## AgLaTe₂ (space group P3m1)
ML-HSE06 hybrid DFT results
estimated band-gap energy: 1.98 eV

## Co₂Cr₂MgO₈Pb (010) (space group P2₁/m)
ML-r2SCAN meta-GGA results
adsorption energy of NH₃ calculated with the r²SCAN functional: -1.34 eV

## Ag₂S₄SiSr (space group I222), platinum substitutional on strontium (Pt_Sr)
ML-HSE06 hybrid DFT results
remark: further charges may be stable
acceptor level (0/−) above E_v: 0.34 eV

## Ca5Sb3 on In2AsP(110)
ML-r2SCAN meta-GGA results
specific interfacial energy: -0.43 J/m^2

## Ca₂Cu₂GaLaO₇ (space group Ima2)
ML-r2SCAN meta-GGA results
r2SCAN electronic dielectric constant: 5.26

## a-Sr₃₇Te₃₇Se₂₆
ML-r²SCAN+rVV10 results
remark: a learned potential made the glass
gravimetric density: 4.99 g/cm^3

## O₇Sr₂U₂ (space group Imma)
ML-HSE06 hybrid DFT results
estimated band-gap energy: 3.47 eV

## Al₅Co₆Mn (010) (space group Cmmm)
ML-RPBE results
adsorption energy of CH₃ calculated with the RPBE functional: 0.65 eV

## MgTe2 (space group Pa-3), Br on Te's site
ML-r²SCAN+rVV10 with HSE06 band edges results
remark: further charges may be stable
acceptor level (0/−) above E_v: 0.85 eV

## Ag₃Sn in contact with ZnS (110)
ML-r2SCAN meta-GGA results
specific interfacial energy: 0.75 J/m^2

## Ba₄GeIr₂Ni (space group C2/c)
ML-r²SCAN+rVV10 results
E_form: -0.34 eV atom⁻¹

## Ca₇CoO₁₆ (space group I4̄2m)
ML-PBE0 results
E_form: -1.66 eV atom⁻¹